# Output of a DFT surrogate

Task: estimate the ML-r2SCAN with HSE06's shift result for amorphous 22.7Al2O3·29.4SiO2·24.5SrO·23.3ZnO (remark: a learned potential made the glass; this method failed a lab check).
Answer: predicted optical band gap (Tauc) 4.7 eV

Task: estimate the ML-r2SCAN with HSE06's shift result for amorphous 90.1SiO2·4.7Ga2O3·5.2MgO (remark: a learned potential made the glass; this method failed a lab check).
Answer: predicted optical band gap (Tauc) 6.2 eV